Properties predicted by machine learning (not calculations).

With ML-r2SCAN with HSE06 band edges, we obtain for the interface between TaCr2 and Ge (111) (remark: this method failed a lab check) an E_c − E_F at the interface of 0.57 eV.